| Formula | Symmetry | System | Method | Remark | Result |
|---|---|---|---|---|---|
| PtTeI2 | P21/m | (001) face | ML-r2SCAN+rVV10 | - | surface energy σ 0.17 J/m² |
| InTaO4 | C2/c | - | ML-r2SCAN meta-GGA | - | ε_inf 4.65 |
| Fm-3m Co2FeAl(111) on F-43m GaAs(111)B | - | - | ML-r2SCAN+rVV10 with HSE06 band edges | this method failed a lab check | Ec − EF at the interface 0.85 eV |
| AlSb0.9375P0.0625–In0.375Ga0.625As0.0625P0.9375 heterointerface, (001) orientation, at the in-plane lattice constant of In0.375Al0.625As | - | - | ML-HSE06 + spin-orbit coupling | this method failed a lab check | conduction-band edge of In0.375Ga0.625As0.0625P0.9375 above that of AlP0.0625Sb0.9375 -0.26 eV |